Approximate values from a learned model for known or invented materials (not calculations):

Calculations on orthorhombic Li5CrBr8 [Cmmm] with ML-r2SCAN+U+rVV10 (remark: without LO-TO splitting) yield a top zone-centre optical mode of 342 cm⁻¹.
Calculations on orthorhombic ScCoGe2O7 [Cmme] with ML-r2SCAN+U and HSE06 yield a static k value of 14.2.
With ML-HSE06 + spin-orbit coupling, we obtain for In0.25Al0.75N/Al0.25Ga0.75N on AlN(0001) (remark: this method failed a lab check) a valence-band offset (In0.25Al0.75N minus Al0.25Ga0.75N) of 0.05 eV.
With ML-DFT (LDA), we obtain for tetragonal ordered Lu3SbTe1.5S0.5 [P-42_1m] an incompressibility of 79 GPa.
Calculations on β-In0.5Al0.5GaO3/β-Al0.5In0.25Ga1.25O3, strained to β-Ga2O3 (−201) with an ML model of a dielectric-dependent hybrid + spin-orbit coupling (remark: this method failed a lab check) yield a conduction-band offset (β-Al0.5In0.25Ga1.25O3 minus β-Al0.5In0.5GaO3) of 0.17 eV.
With ML-DFT-r2SCAN, we obtain for cubic Cu3CdFe [Pm-3m] a resistivity ρ at 300 K of 11.7 μΩ·cm.
Calculations on amorphous Ge–Sb–S (11 at.% Ge, 49 at.% Sb and 40 at.% S) with ML-DFT-r2SCAN (remark: a learned potential made the glass) yield a total dielectric constant (electronic + ionic) of 24.7.
With ML-DFT-r2SCAN, we obtain for cubic Mg3GeO5 [I-43m] an optical permittivity ε_opt of 2.91.
With ML-r2SCAN with HSE06 band edges, we obtain for Pt5Ga3/Ge(001) (remark: this method failed a lab check) an electron injection barrier of 0.65 eV.
With ML-r2SCAN and HSE06, we obtain for orthorhombic CsCuVO4 [Imma] a static k value of 8.8.
Calculations on tetragonal La2Pd2O5(110) on hexagonal Nb3Se4(10-10) with ML-r2SCAN+rVV10 (remark: this method failed a lab check) yield an ideal work of separation (W_sep) of 1.82 J/m².
Calculations on Au(001) on MgTiO3(0001) (ilmenite structure) with ML-r2SCAN+rVV10 (remark: this method failed a lab check) yield a separation work of 0.77 J/m².
With ML-DFT-r2SCAN, we obtain for amorphous Hf0.55La0.27Zr0.18Ox (remark: a learned potential made the glass) a total dielectric constant (electronic + ionic) of 21.7.
Calculations on Si and Ga on each other's sites in GaSi2Sb [P-1] (charge: 0) with ML-DFT-r2SCAN yield a close anti-site pair energy of 0.47 eV.
With ML-DFT-r2SCAN, we obtain for Pt3Ga in contact with amorphous Al2O3 (remark: a learned potential made the glass; this method failed a lab check) an effective work function of the metal on the dielectric of 5.01 eV.
Calculations on monoclinic Sr8AgN2 [C2/m] with ML-DFT-HSE06 yield an estimated E_gap of 0.00 eV.
With ML-r2SCAN, from the Fermi surface, we obtain for Mg2Ir2Nb [C2/c] a mean free-carrier plasma frequency ωpl of 3.05 eV.
With ML-DFT-r2SCAN, we obtain for a (112)-oriented surface of orthorhombic YMg6Sc3Co8 [Pmmm] an adsorption energy E_ads of O at the r2SCAN level of -2.57 eV.
With ML-DFT-r2SCAN, we obtain for ScNi2/CdTe(001) an interfacial energy per unit area (γ_int) of 0.38 J/m².
Calculations on tetragonal CuMg3Ag2 [P4/mmm] with ML-r2SCAN, from the Fermi surface yield a mean free-carrier plasma frequency ωpl of 8.10 eV.
Calculations on triclinic NiC2Ru2O6Cl6 [P-1] with ML-r2SCAN+rVV10 yield an electron effective mass of 17.7 m0.
Calculations on F on Te's site in Ag2GeTe2S [Cmc21] (in the growth that favours it most) with ML-r2SCAN+rVV10 with HSE06 band edges (remark: further charges may be stable) yield a defect formation enthalpy with the Fermi energy at midgap of 1.04 eV.
With ML-r2SCAN+rVV10, we obtain for a (101)-oriented surface of orthorhombic KTiNbO5 [Pnma] a surface energy γ of 0.82 J/m².
With ML-r2SCAN+rVV10, we obtain for KTlGeSeS2 [P-1] a valence-band hole effective mass of 1.19 m0.
Calculations on bilayer PdTe with ML-r2SCAN+rVV10 (remark: this method failed a lab check) yield a work of adhesion (Wad) of 0.761 J/m².
With ML-r2SCAN+rVV10, we obtain for monoclinic Hg2NiP2 [C2/m] a Drude plasma energy ħΩ_p of 4.46 eV.
With ML-r2SCAN+rVV10, we obtain for tetragonal C10H16ClN3O3 [P-42m] an estimated E_gap of 4.21 eV.
With ML-DFT-r2SCAN, we obtain for the (0001) surface of Co2In2Si3 [R-3m] a surface energy γ of 0.69 J/m².
With ML-r2SCAN+rVV10, we obtain for trigonal AgScSe2 [P-3m1] (remark: without LO-TO splitting) a top zone-centre optical mode of 267 cm⁻¹.
With ML-r2SCAN+rVV10, we obtain for orthorhombic Mg2Zn16P6Te9 [F222] an estimated E_gap of 1.21 eV.
Calculations on a (101)-oriented surface of monoclinic Sc3HfSi4O13N [P2/m] with ML-DFT-r2SCAN yield a surface energy γ of 1.23 J/m².
With ML-G0W0 with spin-orbit coupling, we obtain for tetragonal Cs2AgYBr6 [I4/m] an estimated E_gap of 5.54 eV.